Calculated results with some random noise added

## hexagonal GaN, P_N-Ga_i complex
approximate HSE06 results
reaction energy gain for P_N(0) + Ga_i(+1) → P_N–Ga_i(+1): 0.57 eV

## fluorite CaF2, Br_i carrying total charge -1
approximate r2SCAN results
migration energy (within the (1 1 1) plane): 0.5 eV

## Hf0.5Zr0.5O2 in hafnia's polar orthorhombic form, with Hf and Zr in alternate (001) planes, Al on the Zr site paired with substitutional Mg on the Hf sublattice
approximate HSE06 results
remark: the host may rearrange around Al_Zr–Mg_Hf(0); the host may rearrange around Al_Zr–Mg_Hf(-1); Al_Zr–Mg_Hf can rearrange into a lower defect
0/-1 charge-state transition energy above the VBM: 0.84 eV

## α-Al2O3, C on O's site next to a vacancy of O
approximate HSE06 results
binding energy in the neutral charge state: 2.21 eV

## β-Ga2O3, F on O's site next to S on O's site
approximate HSE06 results
binding energy for all-neutral constituents: 0.27 eV

## monoclinic ZrO2, F at a site normally held by O in the first coordination shell of the F-on-O substitution
approximate HSE06 results
energy gain upon F_O(0) + F_O(0) → F_O–F_O(0): 0.02 eV

## litharge-type SnO, K on Sn's site next to Na on Sn's site
approximate HSE06 results
binding energy with the Fermi level at the valence band's top: -0.48 eV

## alpha-quartz GeO2 [P3121], F in place of one O atom paired with a F atom occupying an O site
approximate HSE06 results
binding energy (positive if they attract) (F_O(-1) + F_O(-1) → F_O–F_O(-2)): -0.55 eV

## rhombohedral LiTaO3, interstitially diffusing Sn carrying total charge +2
approximate HSE06 results
hopping barrier for long-range diffusion (in all three dimensions): 3.86 eV

## hexagonal La2O3, +1 state of Au interstitial
approximate r2SCAN results
migration barrier (within the (0 0 1) plane): 0.5 eV

## HfSiO4, B atom at an interstitial site in the +3 charge state, zircon-type
approximate HSE06 results
migration barrier (along [0 0 1]): 0.79 eV

## α-quartz SiO2 [P3221], Ga occupying one Si site directly beside the As-on-Si substitution
approximate HSE06 results
reaction energy gain for As_Si(-1) + Ga_Si(-1) → As_Si–Ga_Si(-2): -0.65 eV